Machine-learning estimates, not calculations

Within ML-predicted r2SCAN+rVV10, an InSe (0001) [P$\bar{6}$m2]/trigonal CaZn$_2$P$_2$ (0001) junction is found to have a separation work of 0.44 J m-2.
Within ML-predicted r2SCAN+rVV10, a tetragonal WSi$_2$ (001)/tetragonal CuGaS$_2$ (101) junction (remark: this method failed a lab check: work of separation) is found to have a separation work of 1.56 J m-2.
Within ML-predicted r2SCAN+rVV10, a cubic V$_3$Ge (111)/hexagonal Hf (0001) junction is found to have a separation work of 4.16 J m-2.
P63/mmc Mg(0001) on F-43m ZnTe(111)B was studied in ML-predicted r2SCAN+rVV10 (remark: this method failed a lab check: work of separation), where its separation work equals 0.62 J m-2.